Properties predicted by machine learning for real and hypothetical materials.

crystal	space group	case	theory	remark	result
CrLuSrO4	I4mm	neutral O vacancy defect (Vac_O), oxygen-rich environment	ML-r2SCAN+U	-	ΔE_f 5.69 eV
amorphous Si86Y9Mg5 oxynitride with 38% N	-	-	ML-r2SCAN	a learned potential made the glass	predicted bandgap with tail states 3.51 eV